About these data: all values are estimated by a machine-learned model of the named method and are neither calculated nor measured. Some random noise has been added.

Our ML-estimated r2SCAN+rVV10 estimate of the relaxed work of separation (impurity left on the energetically preferred surface) for rock salt-structured BaO (001) coated with Co (0001), with 13.1 atoms/nm² of carbon at the boundary (remark: this method failed a lab check: a work of adhesion's change between two substrates) is 1.4 J/m^2.
The entry for the Bi (0001)/zircon-structured ZrSiO4 (101) boundary decorated with carbon at a dose of 1.1e15 cm^-2 (remark: not checked against measurements) records the ML-estimated r2SCAN relaxed work of adhesion as 0.5 J/m^2.
Within ML-estimated r2SCAN+rVV10, the relaxed film-substrate work of separation for the V (110)-on-lithium niobate-structured LiTaO3 (10-10) interface carrying chromium at a dose of 6.4e14 cm^-2 (remark: this method failed a lab check: a work of adhesion's change between two substrates) comes to about 1.76 J/m^2.
[ML-estimated r2SCAN+rVV10] The relaxed work of separation (impurity left on the energetically preferred surface) for a film of Au (111) on A-type sesquioxide-structured La2O3 (0001) with fluorine at a dose of 4.3e14 cm^-2 at the interface (remark: this method failed a lab check: a work of adhesion's change between two substrates) is 0.88 J/m^2.
The ML-estimated r2SCAN data give the relaxed work of separation (cost per unit area of detaching the film, with the impurity on the more favourable face) for Ti (0001)/Ti-ended Mn5Si3-structured Ti5Si3 (10-11) with manganese at 12.3 atoms per nm² between film and substrate (remark: not checked against measurements) as 5.0 J/m^2.
ML-estimated r2SCAN predicts the relaxed separation energy per unit area for an overlayer of Pd (111) on olivine-structured BeAl2O4 (100) with 8.3 atoms/nm² of carbon at the buried interface (remark: not checked against measurements) to be 0.6 J/m^2.
Note on Mo (110) on thortveitite-structured Y2Si2O7 (110) with 5.0e14 atoms/cm² of hydrogen between them (remark: this method failed a lab check: a work of adhesion's change between two substrates): relaxed film-substrate work of separation with ML-estimated r2SCAN+rVV10 is 1.1 J/m^2.
In this work, the film-substrate work of separation (including relaxation, with the impurity remaining on the surface where it is more stable) for an overlayer of Au (001) on scheelite-structured CaMoO4 (001) with boron at a dose of 1.3e15 cm^-2 at the buried interface (remark: not checked against measurements) at the ML-estimated r2SCAN level is 0.57 J/m^2.
At the ML-estimated r2SCAN+rVV10 level, the relaxed separation work for the Rh (111)/rock salt-structured TiN (001) junction incorporating 1/3 ML of chromium (remark: this method has passed no lab check, and failed one on pairs that react) is 4.09 J/m^2.
The work of separation after relaxation obtained with ML-estimated r2SCAN+rVV10 for a film of Os (0001) on delafossite-structured PtCoO2 (01-12) with magnesium at a dose of 2.9e14 cm^-2 at the interface (remark: this method has passed no lab check, and failed one on pairs that react) is 1.6 J/m^2.
For the relaxed adhesion energy (work per area to split the interface, minimized over which surface keeps the impurity) for Mo (110) on X1 oxyorthosilicate-structured La2SiO5 (100) with a sheet density of 1.1e15 zirconium atoms per cm² where the two meet (remark: this method failed a lab check: a work of adhesion's change between two substrates), the ML-estimated r2SCAN+rVV10 value is 1.45 J/m^2.
Result for the Rh (111)/monazite-structured LaPO4 (010) interface after the addition of a sheet density of 4.6e14 fluorine atoms per cm² (remark: not checked against measurements), ML-estimated r2SCAN level, relaxed work of separation (impurity left on the energetically preferred surface): 0.8 J/m^2.
